In place of calculations or measurements, all entries below give a machine-learned model's estimate of what the named method would yield. Some random noise has been added.

The table lists the surrogate r2SCAN+rVV10 relaxed work of separation (cost per unit area of detaching the film, with the impurity on the more favourable face) for the interface between Cu (001) and Ti-terminated aluminium diboride-structured TiB₂ (0001) containing C impurities at 2.5e14 cm⁻² (remark: this method has passed no lab check, and failed one on pairs that react) as 3.97 J/m2.
Question: For a nearest-neighbor Be_In–Si_Ga pair in CuAu-type InGaAs2 (alloy in an ordered configuration), what is the binding energy Eb (positive if bound) for neutral defects in surrogate HSE06? Answer: about 0.8 eV.
In the case of the As_Si substitutional defect where CoSi meets Si (111) (remark: an idealized interface), the bulk-to-interface transfer energy (dopant energy at the best interface site minus that in the semiconductor) from surrogate r²SCAN is -0.8 eV.
For the pairing energy (energy released on pairing) for neutral pair from neutral constituents for the vanadium interstitial next to the aluminum interstitial in zinc-blende CdTe (F-43m), the surrogate HSE06 value is 1.8 eV.
The surrogate HSE06 data give the capture energy (drop in energy on adding one neutral interstitial to the neutral cluster) for the complex formed when Au at an interstitial site joins the As3V cluster in Ge as about 3.32 eV.
Within the surrogate HSE06 approximation, the binding energy (positive if they attract) (between neutral defects) for lithium at the aluminum position paired with carbon at the oxygen position in θ-Al₂O₃ (C2/m, #12) takes the value 2.1 eV.
Q: What is the surrogate HSE06 pair binding energy (neutral pair from neutral constituents, energy cost of separating the pair) for a Be–vacancy defect pair (Be_Ge–V_Ge) in rutile germania (P42/mnm)? A: about -0.8 eV.
In this work, the dopant segregation energy for substitutional Sb at the boundary between Si (110) and a film of ScGa₃ (remark: an idealized interface) at the surrogate r²SCAN level is -0.84 eV.
Entry for the Zn (0001)/C-terminated tungsten carbide-structured WC (0001) interface after the addition of N at 0.78 monolayer coverage (remark: this method has passed no lab check, and failed one on pairs that react): surrogate r2SCAN+rVV10 relaxed separation energy per unit area = 1.9 J/m2.
If surrogate HSE06 is used for silver in an interstitial position adjacent to fluorine on the oxygen site (Ag<sub>i</sub>–F<sub>O</sub>) in monoclinic HfO<sub>2</sub>, the resulting E<sub>bind</sub> for neutral pair from neutral constituents (energy released on pairing) is about -0.06 eV.
This section concerns a $\mathrm{Sr_{Ge}}$-$\mathrm{H_{i}}$ pair in zinc-blende Si$_{0.5}$Ge$_{0.5}$ (F-43m, cubic, ordered mixed crystal), whose binding energy (positive if they attract) (between neutral defects) in surrogate HSE06 is about 2.51 eV.
In the surrogate r²SCAN description of Ag (111) on Ta-terminated TaN (0001) (ε-TaN type) with an amount of Mg equivalent to 0.38 ML where the two meet (remark: not checked against measurements), the work of separation is 2.0 J/m2.
In surrogate r²SCAN, the interface segregation energy associated with a single F interstitial at an interface site in the HfSi₂/Ge (110) stack (remark: an idealized interface) is about -2.1 eV.
Surrogate HSE06 puts the binding energy (positive if they attract) (between neutral defects) for a pair made of In incorporated on the Ge sublattice and P incorporated on the Si sublattice in zinc-blende SiGe (atomically ordered alloy) at 2.06 eV.
At the surrogate r²SCAN level, the dopant segregation energy (best interface site relative to the semiconductor interior, negative if the interface is preferred) for one Zn atom in an interstitial position at the interface of ZrSi on Si (110) (remark: an idealized interface) is about -1.8 eV.
This section concerns the In-on-Si substitution at the buried interface of Zr₂Cu (relaxed from COD 1524981)-covered Si (111) (remark: an idealized interface), whose energy of segregation (dopant at the optimal interface site minus dopant in the semiconductor) in surrogate r²SCAN is about -1.25 eV.
In this work, the E_bind for neutral defects (positive if bound) for an Ag interstitial next to a vanadium interstitial in zincblende BAs at the surrogate HSE06 level is 0.7 eV.
